Learned estimates of DFT results for real and hypothetical materials.

lithium hexathiohypodiphosphate (Li4P2S6) (P-3m1), C_S defect by ML-HSE06 (remark: further charges may be stable) → transition level above valence band (0/-1) 1.74 eV
Sr6ScAl(BO3)6 (R-3), Si_Al defect by ML-r2SCAN with HSE06 band edges (remark: further charges may be stable) → transition level above valence band (0/-1) 5.73 eV
strontium digermanide (SrGe2) (Pnma), V_Ge defect by ML-HSE06 (remark: further charges may be stable) → transition level above valence band (0/-1) 0.81 eV
CaTe3O8 (C2/c), Zn_O defect by ML-r2SCAN with HSE06 band edges (remark: further charges may be stable) → transition level above valence band (0/-1) 2.62 eV
NaPt2S4 (P2/m), V_S defect by ML-DD-RSH-CAM (remark: further charges may be stable) → transition level above valence band (0/-1) 1.59 eV
Li2ZnW2O8 (P-1), Cl on O's site by ML-r2SCAN with HSE06 band edges (remark: further charges may be stable) → transition level above valence band (0/-1) 4.37 eV
yttrium oxytelluride (Y2O2Te) (Pnma), Te_O defect by ML-r2SCAN with HSE06 band edges (remark: further charges may be stable) → transition level above valence band (0/-1) 1.88 eV
BiScTe3 (R3m), As_Te defect by ML-r2SCAN+rVV10 with HSE06 band edges (remark: further charges may be stable) → transition level above valence band (0/-1) 0.00 eV
Mg3Ge2Sb4 (P21/c), N_Sb defect by ML-HSE06 (remark: further charges may be stable) → transition level above valence band (0/-1) 0.76 eV
C3H8N2O6Zn (P212121), Si_H defect by ML-r2SCAN with HSE06 band edges (remark: further charges may be stable) → transition level above valence band (0/-1) 4.11 eV
Sc2InN3 (P-3m1), Ni on In's site by ML-HSE06 (remark: further charges may be stable) → transition level above valence band (0/-1) 0.21 eV
Ga2S3 (Cc), In on Ga's site by ML-HSE06 (remark: further charges may be stable) → transition level above valence band (0/-1) 2.68 eV